Estimated by a model fitted to DFT

ML-HSE06 predicts that a nearest-neighbor pair of substitutional niobium on the aluminum sublattice and magnesium in place of one aluminum atom in theta-Al2O3 has a binding energy (attraction positive) for Mg_Al(-1) + Nb_Al(+1) → Mg_Al–Nb_Al(0) of 0.63 eV.

ML-predicted HSE06 gives the 1NN complex of substitutional Sn on the Ge site with a single O interstitial in zinc-blende SiGe (space group F-43m) (an ordered alloy) a binding energy for all-neutral constituents of 0.02 eV.

ML-estimated HSE06 gives the Ga_W-Si_Se pair in 2H-WSe2 (space group P63/mmc) a binding energy evaluated at mid-gap of 0.22 eV.

ML-HSE06 predicts that the 1NN complex of an interstitial H atom with Ti at a site normally held by Hf in polar orthorhombic HfO2 has an energy released by the reaction Ti_Hf(-1) + H_i(+1) → Ti_Hf–H_i(0) of 0.5 eV.

ML-estimated HSE06 gives a nearest-neighbor pair of substitutional zirconium on the tin sublattice and a Li_Sn substitution in rutile SnO2 (space group P42/mnm) a Fermi-level-dependent binding energy at the conduction band's bottom of 0.39 eV.

ML-HSE06 predicts that S occupying one C site immediately neighbouring Mn at a site normally held by C in 4H-SiC has a binding energy for E_F pinned at the valence band's top of -1.48 eV.

ML-estimated HSE06 predicts that the K_Ga-Mn_Ga pair in zinc-blende GaAs has an equilibrium binding energy at the conduction band's bottom of -0.48 eV.

estimated HSE06 gives the Mo_Ga-C_i pair in monoclinic Ga2O3 a charge-neutral pair binding energy of 0.63 eV.

ML-estimated HSE06 predicts that Sr on Zr's site next to interstitial Li in monoclinic ZrO2 has a fixed-charge binding energy for Sr_Zr(0) + Li_i(+1) → Sr_Zr–Li_i(+1) of 0.34 eV.

ML-predicted HSE06 gives an interstitial Be atom immediately neighbouring one Ni atom in an interstitial position in Si-I a Fermi-level-dependent binding energy at mid-gap of 0.41 eV.

surrogate HSE06 predicts that Ca on Ge's site next to S on O's site in quartz-type GeO2 has a binding energy for all-neutral constituents of 2.73 eV.

ML-estimated HSE06 predicts that an extra K atom between lattice sites directly beside interstitial K in rock-salt MgO has an association energy for K_i(+1) + K_i(+1) → K_i–K_i(+2) of -0.35 eV.

ML-estimated HSE06 gives the Mg-on-Sn substitution immediately neighbouring the Cl-on-O substitution in litharge-type SnO a complex binding energy with E_F at the conduction band's bottom of 0.8 eV.

estimated HSE06 gives the first-neighbour pair formed by Be substituting for Si and the Te-on-O substitution in α-quartz SiO2 a binding energy (positive if they attract) (between neutral defects) of 5.09 eV.

estimated HSE06 predicts that a Fe_i interstitial paired with a H_i interstitial in diamond-cubic Ge (space group Fd-3m) has a binding energy for all-neutral constituents of 1.45 eV.

surrogate HSE06 gives the nearest-neighbour pair of an extra K atom between lattice sites and the Se-on-O substitution in anatase TiO2 (space group I41/amd) a binding energy (positive if they attract) (Fermi level at the host's own trapped hole's level) of -1.43 eV.

ML-predicted HSE06 predicts that a complex of In at a Ga site and a P vacancy in zinc-blende GaP (space group F-43m) has a binding energy for In_Ga(0) + v_P(-1) → In_Ga–v_P(-1) of 0.63 eV.

ML-predicted HSE06 predicts that the Mg_Si-Fe_i pair in hafnon, HfSiO4 has a binding energy (positive if they attract) (Mg_Si(0) + Fe_i(+3) → Mg_Si–Fe_i(+3)) of 2.02 eV.

ML-estimated HSE06 gives As on the N site paired with an In atom occupying an Al site in wurtzite AlN a complex binding energy, As_N(+3) + In_Al(0) → As_N–In_Al(+3) of 0.39 eV.

ML-estimated HSE06 gives Te in place of one N atom beside Ta replacing a Ga atom in wurtzite GaN a charge-conserving binding energy for Ta_Ga(0) + Te_N(+1) → Ta_Ga–Te_N(+1) of 0.6 eV.

estimated HSE06 gives Si substituting for O adjacent to the Fe interstitial in bixbyite In2O3 (space group Ia-3) a fixed-charge binding energy for Si_O(0) + Fe_i(+1) → Si_O–Fe_i(+1) of 1.32 eV.

surrogate HSE06 gives the C-on-Si substitution paired with the Fe interstitial at nearest-neighbour distance in β-Si3N4 a binding energy at E_F = the conduction band's bottom of 1.54 eV.

ML-predicted HSE06 gives a nearest-neighbor pair of substitutional Cl on the As sublattice and Be at an Al site in zinc-blende AlAs a binding energy (attraction positive) for Be_Al(-1) + Cl_As(0) → Be_Al–Cl_As(-1) of 0.54 eV.

ML-estimated HSE06 predicts that Ge on La's site next to I on O's site in hexagonal La2O3 has a binding energy (positive if they attract) (Fermi level at the conduction band's bottom) of 1.28 eV.

estimated HSE06 predicts that the Sr_Hf-Ti_Hf complex in Hf0.5Zr0.5O2 in hafnia's polar orthorhombic form, with Hf and Zr in alternate (001) planes has a binding energy (positive if they attract) (Sr_Hf(+1) + Ti_Hf(0) → Sr_Hf–Ti_Hf(+1)) of 0.64 eV.

ML-estimated HSE06 predicts that a Cl atom occupying an O site next to an O vacancy in zircon-type ZrSiO4 has a reaction energy gain for Cl_O(+1) + v_O(+2) → Cl_O–v_O(+3) of 0.09 eV.

ML-estimated HSE06 gives the In_W-Mo_W pair in bulk 2H-WS2 a binding energy (positive if they attract) (Fermi level at the conduction band's bottom) of -0.16 eV.

ML-HSE06 predicts that the As-on-O substitution adjacent to an empty O lattice site in cubic Sc2O3 (space group Ia-3) has a fixed-charge binding energy for As_O(-1) + v_O(+1) → As_O–v_O(0) of 1.03 eV.

surrogate HSE06 predicts that the nearest-neighbour configuration of substitutional Al on the B site and substitutional Ca on the B site in h-BN has a binding energy (positive if they attract) (Al_B(0) + Ca_B(-1) → Al_B–Ca_B(-1)) of 0.3 eV.

estimated HSE06 gives the Al_Zn-V_Te complex in cubic ZnTe a binding energy of the pair in charge state +3 of -0.73 eV.

estimated HSE06 gives the Ba_Y-Sn_Y complex in cubic Y2O3 (space group Ia-3) a pair binding energy at total charge 0 of 0.59 eV.

ML-predicted HSE06 gives the nearest-neighbour configuration of I substituting for P and the Te_P substitutional defect in zinc-blende InP a binding energy at E_F = the valence band's top of -0.6 eV.